Machine-learning estimates, not calculations

{"compound": "I4/mmm Y2BiO2(001) on Pnnm Pd2B(010)", "method": "estimated r2SCAN+rVV10", "W_sep [J m⁻²]": 2.75}
{"compound": "BaMg2Bi2(10-11)/KAs(001) interface", "method": "estimated r2SCAN+rVV10", "W_sep [J m⁻²]": 0.39}
{"compound": "TaN(10-10) (P-6m2)/NiB(111) interface", "method": "estimated r2SCAN+rVV10", "W_sep [J m⁻²]": 1.64}
{"compound": "RuAl(110) on N-ended TaN(11−21) (ε-TaN structure)", "method": "estimated r2SCAN+rVV10", "remark": "this method has passed no lab check, and failed one on pairs that react", "W_sep [J m⁻²]": 3.32}
{"compound": "I-42d CuAlTe2(110) on R-3m KDyS2(10-14)", "method": "estimated r2SCAN+rVV10", "W_sep [J m⁻²]": 0.51}
{"compound": "Fd-3m PrMg2(110) on I4/m Ba2CaWO6(112)", "method": "estimated r2SCAN+rVV10", "remark": "this method failed a lab check: work of separation", "W_sep [J m⁻²]": 2.07}
{"compound": "Fm-3m ZrN(100) on Cmcm Pd3S(111)", "method": "estimated r2SCAN+rVV10", "W_sep [J m⁻²]": 2.8}
{"compound": "Nb2B3(010)/MgPd(110) interface", "method": "estimated r2SCAN+rVV10", "W_sep [J m⁻²]": 2.93}
{"compound": "IrSi(010)/HgIn(10-14) interface", "method": "estimated r2SCAN+rVV10", "W_sep [J m⁻²]": 2.07}
{"compound": "CdCl2(0001)/K2HgO2(001) interface", "method": "estimated r2SCAN+rVV10", "W_sep [J m⁻²]": 0.19}
{"compound": "Fd-3m Si(110) on R-3m RbErS2(0001)", "method": "estimated r2SCAN+rVV10", "W_sep [J m⁻²]": 0.27}
{"compound": "Pnma Sb2S3(100) on Cmc21 HfGeTe4(010)", "method": "estimated r2SCAN+rVV10", "W_sep [J m⁻²]": 0.33}
{"compound": "GeAsSe(001)/Cu2ZnGeS4(001) interface", "method": "estimated r2SCAN+rVV10", "W_sep [J m⁻²]": 0.46}
{"compound": "LuIr2(110)/CaTi2O4(001) interface", "method": "estimated r2SCAN+rVV10", "W_sep [J m⁻²]": 2.23}
{"compound": "P63/mmc Nb2GaC(0001) on C2/m TaSb2(10-1)", "method": "estimated r2SCAN+rVV10", "W_sep [J m⁻²]": 2.64}
{"compound": "CrO2(100)/VN(100) interface", "method": "estimated r2SCAN+rVV10", "W_sep [J m⁻²]": 2.38}
{"compound": "Pm-3m NiAl(110) on Im-3m Mo(110)", "method": "estimated r2SCAN+rVV10", "W_sep [J m⁻²]": 4.25}
{"compound": "YRh2(110)/TaRuSb(110) interface", "method": "estimated r2SCAN+rVV10", "remark": "this method failed a lab check: work of separation", "W_sep [J m⁻²]": 3.47}
{"compound": "Ag(111)/Bi2O3(010) interface", "method": "estimated r2SCAN+rVV10", "remark": "this method failed a lab check: work of separation", "W_sep [J m⁻²]": 0.53}
{"compound": "Hf3Ge2(110)/LiZn(110) interface", "method": "estimated r2SCAN+rVV10", "W_sep [J m⁻²]": 2.63}
{"compound": "Pt2Si3(10-10)/tetragonal PbTiO3(100) interface", "method": "estimated r2SCAN+rVV10", "remark": "this method failed a lab check: work of separation", "W_sep [J m⁻²]": 1.25}
{"compound": "Fe3Al2Si4(010)/Y2Ti2O7(110) interface", "method": "estimated r2SCAN+rVV10", "remark": "this method failed a lab check: work of separation", "W_sep [J m⁻²]": 1.9}
{"compound": "Pm-3m Ni3Si(100) on Pbam Pb3O4(100)", "method": "estimated r2SCAN+rVV10", "remark": "this method failed a lab check: work of separation", "W_sep [J m⁻²]": 2.39}
{"compound": "YGe(001)/RbNdS2(0001) interface", "method": "estimated r2SCAN+rVV10", "remark": "this method failed a lab check: work of separation", "W_sep [J m⁻²]": 0.24}